Within ML-DFT (r2SCAN), CaIn3Te4 (space group R-3m) is found to have a crystal binding energy relative to isolated atoms of 3.04 eV/atom.
AlVSe2 (aluminum vanadium selenide) (space group Cm) was studied in ML-r²SCAN+rVV10, where its crystal binding energy relative to isolated atoms equals 4.37 eV/atom.